Properties predicted by machine learning.

We ran ML-r2SCAN with HSE06 band edges on the O self-interstitial in ZnMg2O3 (P-3m1, No. 164) (remark: further charges may be stable) and found that its trap level Et − Ev (+/0) is 0.81 eV.
When interstitial S in SO3 (Pnma) is calculated with ML-HSE06 (remark: further charges may be stable), the trap level Et − Ev (+/0) is 3.14 eV.
When antisite Cu on the Ti sublattice in TiCuNaTe3 (Pnma, No. 62) is calculated with ML-r2SCAN with HSE06 band edges (remark: further charges may be stable), the trap level Et − Ev (+/0) is 0.03 eV.
We ran ML-HSE06 on a Fe-on-Zn substitution in ZnS (zinc monosulfide) (P6_3mc, No. 186) (remark: further charges may be stable) and found that its trap level Et − Ev (+/0) is 0.73 eV.